formula, symmetry, case, method, remark, result
Ca(SH)Br, P63mc, -, ML-r2SCAN+rVV10, -, average electron effective mass 0.91 m₀
SrHf0.5Ti0.5O3/NaTa0.5Sb0.5O3 heterostructure on a (001) SrHf0.25Ge0.75O3 substrate, -, -, an ML model of a dielectric-dependent hybrid + spin-orbit coupling, this method failed a lab check, conduction-band offset (NaTa0.5Sb0.5O3 minus SrHf0.5Ti0.5O3) 0.08 eV
HfLa3N4(100) surface, I4/mmm, -, ML-RPBE, -, S adsorption energy (RPBE) -1.95 eV
cubic Cu2O(111) covered by hexagonal BaTiSi3O9(0001), -, -, ML-r2SCAN+rVV10, this method failed a lab check, work of separation 1.60 J m-2
Ba2Sr2CuAsS3(11-28) surface, P63/mmc, -, ML-r2SCAN, -, surface energy per unit area 0.72 J m-2
NaLiSiF6(11-20) surface, P312, -, ML-r2SCAN, -, ionisation energy 9.35 eV
ZnCo2O4, P2/m, chlorine dopant on an oxygen site, ML-HSE06, further charges may be stable, (+/0) donor level above the valence band 2.16 eV
amorphous 82.4SiO2-13.5Sc2O3-4.1La2O3 (mol%), -, -, ML-r2SCAN, a learned potential made the glass, formation energy -3.13 eV atom⁻¹
cubic MgRh2O4(110) covered by cubic Pd3Sn(111), -, -, ML-r2SCAN+rVV10, this method failed a lab check, work of separation 2.14 J m-2
VN(100) contact to 1L-MoSSe (S side down), -, -, ML-r2SCAN+rVV10, -, unrelaxed separation energy per unit area 0.72 J m-2
LiFeSe2, Cm, for T = 300 K, ML-r2SCAN+rVV10, -, lattice thermal conductivity κ_l in the absence of isotopic disorder 5.0 W/(m K)
Ta2Ni3Al, I4/m, -, ML-r2SCAN, -, E_f -0.35 eV atom⁻¹
CaYZnGa, F-43m, "(Ga_Ca + Ca_Ga) defect complex, charge: 0", ML-r2SCAN, -, ΔE for site exchange of a nearby atom pair 1.83 eV
Sc2Ti14Fe3Ru9Rh4, P3m1, "Ru and Ti on each other's sites, charge: 0", ML-r2SCAN, -, ΔE for site exchange of a nearby atom pair 0.90 eV
PbMoCl6, C2/m, -, ML-r2SCAN+rVV10, -, average electron effective mass 3.6 m₀
YMgRh2, Fm-3m, -, ML-r2SCAN, -, K_0 120 GPa